Estimates for ideal, clean interfaces

Mg(101̄1) on Ag(111) was studied in surrogate r2SCAN+rVV10, where its W_sep equals 1.92 J/m2.
Within surrogate r2SCAN+rVV10, HoAs(100) on MoSi₂(001) is found to have a W_sep of 1.61 J/m2.
Fm-3m Ac(111) on Pnma NiSi(001) was studied in surrogate r2SCAN+rVV10, where its W_sep equals 2.79 J/m2.
Within surrogate r2SCAN+rVV10, FeAl₆(111) on Mo₃Ge(100) is found to have a W_sep of 3.71 J/m2.
Ta₃B₂(100) on V₃S(110) was studied in surrogate r2SCAN+rVV10, where its W_sep equals 4.75 J/m2.
V₃Sn(110) on CaO(100) was studied in surrogate r2SCAN+rVV10 (remark: this method failed a lab check: work of separation), where its W_sep equals 1.87 J/m2.
tetragonal BaTiO₃(100) on Ca₂AsI(101̄4) was studied in surrogate r2SCAN+rVV10, where its W_sep equals 1 J/m2.
Au(100) on cubic CsPbBr₃(100) was studied in surrogate r2SCAN+rVV10 (remark: this method failed a lab check: work of separation), where its W_sep equals 0.66 J/m2.
Within surrogate r2SCAN+rVV10, TiSi₂(010) (Cmcm) on Ag₂ZnSiO₄(010) (remark: this method failed a lab check: work of separation) is found to have a W_sep of 2.17 J/m2.
Within surrogate r2SCAN+rVV10, Ni₂Ge(001) on ZrC(100) is found to have a W_sep of 3.07 J/m2.
Within surrogate r2SCAN+rVV10, ZrSiS(001) on MoN(101̄0) is found to have a W_sep of 1.19 J/m2.
I41md NbAs(101) on Pbcn AlTaO4(010) was studied in surrogate r2SCAN+rVV10 (remark: this method failed a lab check: work of separation), where its W_sep equals 1.15 J/m2.
Within surrogate r2SCAN+rVV10, V₃Sb(110) on NbGe₂(101̄0) is found to have a W_sep of 5.14 J/m2.
Within surrogate r2SCAN+rVV10, TmIn₃(100) on La₂SiO₅(100) (remark: this method failed a lab check: work of separation) is found to have a W_sep of 1.1 J/m2.
Within surrogate r2SCAN+rVV10, ZrTe(101̄1) on W₅Si₃(101) is found to have a W_sep of 3.02 J/m2.
Within surrogate r2SCAN+rVV10, Ir(100) on Hf₂Te(100) is found to have a W_sep of 4.06 J/m2.
Within surrogate r2SCAN+rVV10, Pm-3m LiTl(110) on Pna21 CdP2(010) (remark: this method failed a lab check: work of separation) is found to have a W_sep of 0.99 J/m2.
Within surrogate r2SCAN+rVV10, PtIn₂(111) on HfTe₅(010) is found to have a W_sep of 0.52 J/m2.
hexagonal YSi₂(101̄0) on NbB₂(0001) was studied in surrogate r2SCAN+rVV10, where its W_sep equals 3.95 J/m2.
Y₄C₅(100) on MgI₂(0001) was studied in surrogate r2SCAN+rVV10 (remark: this method failed a lab check: work of separation), where its W_sep equals 0.39 J/m2.
Within surrogate r2SCAN+rVV10, TiN(001) on top of Mo₂N(100) (anti-anatase type) (remark: this method has passed no lab check, and failed one on pairs that react) is found to have a W_sep of 3.54 J/m2.
Within surrogate r2SCAN+rVV10, P4/mmm PdHg(101) on R3m NiS(11-20) is found to have a W_sep of 1.35 J/m2.
Within surrogate r2SCAN+rVV10, P6/mmm La10Si8O3(10-10) on Fd-3m LaRu2(111) is found to have a W_sep of 2.31 J/m2.
PdSe₂(001) on SrO(100) was studied in surrogate r2SCAN+rVV10, where its W_sep equals 0.52 J/m2.